Machine-learning estimates, not calculations

| Formula | Space group | System | Method | Remark | Result |
|---|---|---|---|---|---|
| rutile tin dioxide | P42/mnm, no. 136 | La_Sn-V_O | surrogate HSE06 hybrid DFT | - | pair binding energy (positive means attraction) for EF at the VBM 0.56 eV |
| hexagonal boron nitride | - | Ca_B-Ga_N | estimated HSE06 hybrid DFT | - | pair binding energy (positive means attraction) for Ca_B′ + Ga_N′ ⇌ (Ca_B–Ga_N)′′ 0.18 eV |
| GaAs (gallium arsenide) | - | Hf_Ga-Si_Ga | ML-HSE06 hybrid DFT | shallow levels aren't counted | trap level Et − Ev (+1/0) 1.33 eV |
| beta-gallium oxide | C2/m, no. 12 | Li interstitial defect paired with a vanadium interstitial defect | ML-HSE06 hybrid DFT | shallow levels aren't counted | trap level Et − Ev (+4/+3) 1.63 eV |
| zircon-type hafnium silicate | I41/amd, no. 141 | Pd interstitial migration, q = +1 | ML-estimated r2SCAN meta-GGA | - | migration barrier 0.5 eV |
| AlN (aluminum nitride) | - | Fe_Al-V_N | ML-estimated HSE06 hybrid DFT | shallow levels aren't counted | trap level Et − Ev (-1/-2) 5.07 eV |
| rhombohedral lanthanum aluminate | R-3c, no. 167 | Au interstitial migration, q = +1 | ML-estimated r2SCAN meta-GGA | - | migration barrier 1.21 eV |
| o-hafnium oxide | Pca21, no. 29 | In_Hf-Ti_Hf | ML-predicted HSE06 hybrid DFT | - | pair binding energy (positive means attraction) for neutral defects 0.21 eV |
| alpha-quartz SiO2 | P3221 | I on O's site next to interstitial F | ML-estimated HSE06 hybrid DFT | shallow levels aren't counted | trap level Et − Ev (+2/+1) 0.56 eV |
| CuAu-I ordered InGaAs2 | P-4m2 | Sr on Ga's site next to Zn on Ga's site, an ordered alloy | surrogate HSE06 hybrid DFT | - | pair binding energy (positive means attraction) for Sr_Ga× + Zn_Ga′ ⇌ (Sr_Ga–Zn_Ga)′ 0.11 eV |
| wurtzite beryllium oxide | P63mc, no. 186 | V_O-mediated F_O diffusion, q = +3 | ML-estimated HSE06 hybrid DFT | - | migration barrier 2.03 eV |
| Si (silicon) | - | Se_Si-Mn_i | ML-predicted HSE06 hybrid DFT | shallow levels aren't counted | trap depth Ec − Et (+1/0) 0.09 eV |
| sapphire (alumina) | - | Sn_Al-O_i | ML-HSE06 hybrid DFT | - | pair binding energy (positive means attraction) for EF at the CBM 0.12 eV |
| 2H-tungsten diselenide | - | Fe_W-P_Se | ML-HSE06 hybrid DFT | - | pair binding energy (positive means attraction) for Fe_W× + P_Se′ ⇌ (Fe_W–P_Se)′ 0 eV |
| monoclinic zirconia | - | C_O-Na_i | ML-HSE06 hybrid DFT | shallow levels aren't counted | trap level Et − Ev (+5/+4) 2.71 eV |
| GaP (gallium phosphide) | - | Ta interstitial migration, q = +1 | ML-r2SCAN meta-GGA | - | migration barrier 1.57 eV |